Rough figures, taken from calculations and perturbed at random

| formula | space group | system | method | result |
|---|---|---|---|---|
| cubic gallium(III) arsenide | - | C_As-H_i pair | approximate HSE06 | binding energy (positive if they attract) (Fermi level at mid-gap) 1.58 eV |
| α-Al2O3 | R-3c | interstitial H next to interstitial H | approximate HSE06 | binding energy (positive if they attract) (H_i(-1) + H_i(-1) → H_i–H_i(-2)) -0.3 eV |
| diamond cubic elemental silicon | Fd-3m | Bi_Si-Se_Si pair | approximate HSE06 | binding energy (positive if they attract) (Fermi level at the valence band's top) -0.81 eV |
| zincite (zinc(II) oxide) | - | Cl_O-V_Zn pair | approximate HSE06 | binding energy (positive if they attract) (Cl_O(+1) + v_Zn(-2) → Cl_O–v_Zn(-1)) 1.97 eV |